PdSbAs2 [C2/m]; ML-r2SCAN meta-GGA; estimated band gap: 0.00 eV
Be₂PbGeSb₄ [I-4]; ML-r2SCAN meta-GGA; estimated band gap: 0.00 eV
K2BaLa5InTe5 [Fmmm]; ML-r2SCAN+rVV10; estimated band gap: 0.00 eV
ZnAs2I2 [Fddd]; ML-rev-vdW-DF2; estimated band gap: 0.96 eV
Hf₂Cr₄Ge₅ [Ibam]; ML-r2SCAN meta-GGA; estimated band gap: 0.00 eV
TiHfGe [F-43m]; ML-r2SCAN meta-GGA; estimated band gap: 0.00 eV
KLi₅Tl₂CrO₈ [Cmcm]; ML-r2SCAN meta-GGA; estimated band gap: 1.34 eV
Hf₄Al₁₁Si [Pmmm]; ML-r2SCAN meta-GGA; estimated band gap: 0.00 eV
NaIn₄GeSb₃ [P-43m]; ML-r2SCAN+rVV10; estimated band gap: 0.00 eV
Cs₂KAu₃Bi₂ [R-3m]; ML-r2SCAN+rVV10; estimated band gap: 1.27 eV
BaSr₄Al₂Te₃ [P4/n]; ML-r2SCAN meta-GGA; estimated band gap: 0.00 eV
KGdPo2 [R-3m]; ML-r2SCAN+rVV10; estimated band gap: 1.39 eV